Surrogate-model predictions

{"compound": "P6/mmm SrPd5(10-10) on R-3m PtCoO2(01-12)", "method": "ML-r2SCAN+rVV10", "ideal work of separation [J/m2]": 1.9}